compound  symmetry  functional  mean electron mass [electron masses]
Hg5MnO8  P-1  ML-r²SCAN  1.19
CrSeBr  F-43m  ML-r2SCAN+rVV10  0.75
CsGeCl<sub>2</sub>Br  Cm  ML-r2SCAN+rVV10  0.29
AlAgBr<sub>3</sub>Cl  P1  ML-r2SCAN+rVV10  0.39